Estimates, from a fitted model

Table. ML-estimated highest optical phonon frequency [cm⁻¹].
Rb$_{2}$CrH$_{12}$W$_{2}$O$_{14}$, 2846
YbS$_{0.5}$Mo$_{0.5}$O$_{4}$Cl, 1157
hexagonal Rb$_{2}$ReH$_{9}$ (P-62m, no. 189), 2010
Na$_{2}$S$_{4}$C$_{2}$, 1231
ZrGe$_{0.8}$Sn$_{0.2}$Te$_{4}$, 243
TmGeW, 250
Ca2AsBr, 226
Tl$_{0.05}$In$_{0.95}$N, 604